Surrogate-model predictions

InPS4(100) covered by Al4CO4(010) | ML-predicted r²SCAN+rVV10 | work of separation: 1.33 J/m^2
Pnma CuSbS2(001) on Pnma SrH2(001) | ML-predicted r²SCAN+rVV10 | work of separation: 1.12 J/m^2
W(110) on SiC(10−10) (4H structure) | ML-predicted r²SCAN+rVV10 (remark: this method failed its lab check) | work of separation: 3.87 J/m^2
MgB9N(0001) covered by Pd(111) | ML-predicted r²SCAN+rVV10 (remark: this method failed a lab check: work of separation) | work of separation: 4.36 J/m^2
Pm-3m Ni3Si(111) on Cmcm TiSi2(010) | ML-predicted r²SCAN+rVV10 | work of separation: 3.8 J/m^2
Sn(100)/TiAl-terminated Ti3AlC(001) interface | ML-predicted r²SCAN+rVV10 (remark: this method has passed no lab check, and failed one on pairs that react) | work of separation: 2.12 J/m^2
Li2CN2(101) covered by Nb5Si3(110) | ML-predicted r²SCAN+rVV10 (remark: this method failed a lab check: work of separation) | work of separation: 1.28 J/m^2
P63/mmc AuSn(10-10) on C2/m CoGe(001) | ML-predicted r²SCAN+rVV10 | work of separation: 2.4 J/m^2
Ca2Si(011) covered by MgAl2Se4(0001) | ML-predicted r²SCAN+rVV10 | work of separation: 0.44 J/m^2
Cmcm Y3Ge4(001) on P-3m1 Ge2As2Te5(0001) | ML-predicted r²SCAN+rVV10 (remark: this method failed a lab check: work of separation) | work of separation: 1 J/m^2
CaTiO3(010) covered by Mg(0001) | ML-predicted r²SCAN+rVV10 (remark: this method failed a lab check: work of separation) | work of separation: 1.18 J/m^2
P63/mmc Be(0001) on Cmce CoGe2(110) | ML-predicted r²SCAN+rVV10 | work of separation: 2.86 J/m^2
Ni3P(110) covered by Mo2N(101) | ML-predicted r²SCAN+rVV10 | work of separation: 4.05 J/m^2
RuGe(110) covered by ThO2(110) | ML-predicted r²SCAN+rVV10 | work of separation: 1.03 J/m^2
CsBr(110) covered by Ba2ZnN2(001) | ML-predicted r²SCAN+rVV10 | work of separation: 0.41 J/m^2
Na3OCl(100) covered by CaBr2(010) | ML-predicted r²SCAN+rVV10 | work of separation: 0.96 J/m^2